compound	theory	remark	result
P63mc BeO(11-20) on R-3c B2O3(01-12), fit 2	ML-r2SCAN+rVV10 with HSE06 band edges	-	valence-band edge of BeO above that of B₂O₃ 0.08 eV
rhombohedral KYS₂(0001)/tetragonal YPO₄(110) heterointerface	ML-r2SCAN+rVV10 with HSE06 band edges	-	valence-band edge of KYS₂ above that of YPO₄ 5.98 eV
rhombohedral Bi₂Se₃(0001)/tetragonal Ag₂ZnSnS₄(001) heterointerface	ML-r2SCAN+rVV10 with HSE06 band edges	-	valence-band edge of Bi₂Se₃ above that of Ag₂ZnSnS₄ -0.57 eV
cubic Rb₂O(111)/trigonal CaMg₂Bi₂(10-11) heterointerface	ML-r2SCAN+rVV10 with HSE06 band edges	-	valence-band edge of Rb₂O above that of CaMg₂Bi₂ -1.34 eV
rhombohedral NaInS₂(10-11)/rhombohedral Ba₃Nb₂O₈(0001) heterointerface	ML-r2SCAN+rVV10 with HSE06 band edges	-	valence-band edge of NaInS₂ above that of Ba₃Nb₂O₈ 0.56 eV
cubic MgAl₂O₄(111)/cubic CdSe(110) heterointerface	ML-r2SCAN+rVV10 with HSE06 band edges	-	valence-band edge of MgAl₂O₄ above that of CdSe -1.70 eV
cubic Li₂Te(111)/rhombohedral RbSmO₂(0001) heterointerface, coincidence cell 2	ML-r2SCAN+rVV10 with HSE06 band edges	4f levels left out	valence-band edge of Li₂Te above that of RbSmO₂ -1.85 eV
Pa-3 ZnSe2(110) on F-43m BeSe(111)A	ML-r2SCAN+rVV10 with HSE06 band edges	-	valence-band edge of ZnSe₂ above that of BeSe 0.50 eV
Fm-3m CaS(100) on P21/m Zn3Mo2O9(10-2)	ML-r2SCAN+rVV10 with HSE06 band edges	-	valence-band edge of CaS above that of Zn₃Mo₂O₉ 1.56 eV
I41/amd BaCu2O2(112) on P-3m1 Pr2O2Se(0001)	ML-r2SCAN+rVV10 with HSE06 band edges	4f levels left out	valence-band edge of BaCu₂O₂ above that of Pr₂O₂Se -0.27 eV
cubic ThNiSn(100)/rhombohedral Ba₃V₂O₈(0001) heterointerface	ML-r2SCAN+rVV10 with HSE06 band edges	-	valence-band edge of ThNiSn above that of Ba₃V₂O₈ 4.24 eV
R-3c Ga2O3(10-11) on Fm-3m Rb2PtCl6(100)	ML-r2SCAN+rVV10 with HSE06 band edges	-	valence-band edge of Ga₂O₃ above that of Rb₂PtCl₆ -1.58 eV